Machine-learning estimates, not calculations

## corundum (aluminium oxide), N–B defect pair (N_O–B_Al)
surrogate HSE results
remark: shallow levels aren't counted
E(+3/+1) - E_VBM: 1.74 eV

## 4H-silicon carbide in P6_3mc, Sr–K defect pair (Sr_Si–K_C)
estimated HSE results
pair binding energy for Fermi energy at mid-gap (positive if bound): 3.37 eV

## beta-gallia in C2/m, Si–Fe defect pair (Si_O–Fe_Ga)
surrogate HSE results
remark: shallow levels aren't counted
E(+4/+3) - E_VBM: 1.72 eV

## germanium (Ge), Ge-vacancy-assisted migration of Ge-site Ru, singly positive
ML-r²SCAN results
migration barrier: 1.34 eV

## silicon (Si), H–F defect pair (H_i–F_i)
ML-predicted HSE results
pair binding energy for Fermi energy at the conduction band edge (positive if bound): 0.89 eV

## cubic yttrium(III) oxide, interstitial Y adjacent to the vanadium interstitial
ML-HSE results
remark: shallow levels aren't counted
E(+5/+4) - E_VBM: 2.55 eV

## alpha-quartz SiO2 in P3221, Be on Si's site next to Nb on Si's site
ML-HSE results
remark: shallow levels aren't counted
E(-1/-2) - E_VBM: 6.81 eV

## monoclinic hafnium dioxide in P2_1/c, C–Ba defect pair (C_i–Ba_Hf)
ML-HSE results
remark: shallow levels aren't counted
E(-2/-3) - E_VBM: 4.2 eV

## beta-silicon nitride in P6_3/m, O–Re defect pair (O_i–Re_Si)
ML-predicted HSE results
remark: shallow levels aren't counted
E(-2/-3) - E_VBM: 5.22 eV